Estimated by a model fitted to DFT

surrogate r2SCAN+rVV10 predicts that NbRu(111) (P4/mmm) on top of TaC(100) (Fm-3m) has a work of separation of 3.41 J/m².
surrogate r2SCAN+rVV10 predicts that CuGaSe2(110) (I-42d) on top of BaCeO3(001) (Pnma) has a work of separation of 0.68 J/m².
surrogate r2SCAN+rVV10 predicts that Ti2O(0001) (P-3m1) on top of Ir(111) (Fm-3m) has a work of separation of 6.63 J/m².
surrogate r2SCAN+rVV10 predicts that I-4 Ni3P(100) on I-42m Cu2CdGeTe4(001) (remark: this method failed a lab check: work of separation) has a work of separation of 1.67 J/m².
surrogate r2SCAN+rVV10 predicts that NiGe(011) (Pnma) on top of Co2Si(100) (Pnma) has a work of separation of 3.57 J/m².
surrogate r2SCAN+rVV10 gives LaPb3(111) (Pm-3m) on top of YGe3(001) (Cmcm) a work of separation of 1.4 J/m².
surrogate r2SCAN+rVV10 gives Pm-3m ScPd3(100) on R-3m PdCoO2(0001) a work of separation of 4.53 J/m².
surrogate r2SCAN+rVV10 predicts that VP(10-10) (P63/mmc) on top of KN3(001) (I4/mcm) (remark: this method failed a lab check: work of separation) has a work of separation of 0.6 J/m².
surrogate r2SCAN+rVV10 gives Pd(111) (Fm-3m) on top of Rb2TeCl6(111) (Fm-3m) (remark: this method failed a lab check: work of separation) a work of separation of 0.55 J/m².
surrogate r2SCAN+rVV10 gives Nb(100) (Im-3m) on top of NbTe4(100) (P4/mcc) a work of separation of 2.77 J/m².
surrogate r2SCAN+rVV10 predicts that Amm2 BaTiO3(100) on Fm-3m LiBr(100) has a work of separation of 0.88 J/m².
surrogate r2SCAN+rVV10 predicts that Ni(111) (Fm-3m) on top of FeSn(0001) (P6/mmm) has a work of separation of 3.98 J/m².
surrogate r2SCAN+rVV10 gives I4/mmm TaNi2(112) on Im-3m Li(100) a work of separation of 2.51 J/m².
surrogate r2SCAN+rVV10 predicts that MnAl(001) (P4/mmm) on top of ThTe(111) (Pm-3m) has a work of separation of 2.45 J/m².
surrogate r2SCAN+rVV10 gives Pnma K2SO4(001) on P42/mnm MgF2(100) a work of separation of 0.41 J/m².
surrogate r2SCAN+rVV10 gives Au(110) (Fm-3m) on top of NbAs(101) (I41md) a work of separation of 2.48 J/m².
surrogate r2SCAN+rVV10 gives Co2FeAl(110) (Fm-3m) on top of Pt(110) (Fm-3m) a work of separation of 4.89 J/m².
surrogate r2SCAN+rVV10 gives Ta2N(0001) (P-31m) on top of BaMg2P2(0001) (P-3m1) (remark: this method failed a lab check: work of separation) a work of separation of 2.25 J/m².
surrogate r2SCAN+rVV10 gives LaPb3(100) (Pm-3m) on top of ZnGeP2(100) (I-42d) (remark: this method failed a lab check: work of separation) a work of separation of 1.35 J/m².
surrogate r2SCAN+rVV10 predicts that ThRh3(111) (Pm-3m) on top of AlF3(0001) (R-3c) (remark: this method failed a lab check: work of separation) has a work of separation of 1.3 J/m².
surrogate r2SCAN+rVV10 gives Pm-3m ZrRu(111) on P-3m1 AgScSe2(10-12) (remark: this method failed a lab check: work of separation) a work of separation of 2.41 J/m².
surrogate r2SCAN+rVV10 predicts that Hf(0001)/OsO2(101) (remark: this method has passed no lab check, and failed one on pairs that react) has a work of separation of 5.51 J/m².
surrogate r2SCAN+rVV10 gives Bi(0001) on MoO3(100) (molybdite structure) (remark: this method failed a lab check: a work of adhesion's change between two substrates) a work of separation of 0.52 J/m².
surrogate r2SCAN+rVV10 gives PrHg(110) (Pm-3m) on top of PdGa(110) (P213) a work of separation of 2.51 J/m².
surrogate r2SCAN+rVV10 predicts that Pd3Te2(010) (Cmcm) on top of LaCd(100) (Pm-3m) has a work of separation of 3.17 J/m².
surrogate r2SCAN+rVV10 gives Zr2Ni(211) (I4/mcm) on top of Pr2O2S(0001) (P-3m1) (remark: this method failed a lab check: work of separation) a work of separation of 1.85 J/m².
surrogate r2SCAN+rVV10 gives P-3m1 PtSe2(0001) on Fddd TiGe2(010) a work of separation of 0.64 J/m².
surrogate r2SCAN+rVV10 gives PtIn2(111) (Fm-3m) on top of TiRe(110) (Pm-3m) a work of separation of 2.73 J/m².
surrogate r2SCAN+rVV10 gives Hf5Si3(10-10) (P63/mcm) on top of TiSi2(010) (Cmcm) a work of separation of 4.16 J/m².
surrogate r2SCAN+rVV10 predicts that PrMg(110) (Pm-3m) on top of Nb3B2(100) (P4/mbm) has a work of separation of 2.83 J/m².
surrogate r2SCAN+rVV10 gives AlB2(0001) (P6/mmm) on top of Ta6S(10-1) (C2/c) a work of separation of 4.06 J/m².
surrogate r2SCAN+rVV10 gives Fm-3m Pt(110) on Pm-3m AuZn(100) a work of separation of 4.37 J/m².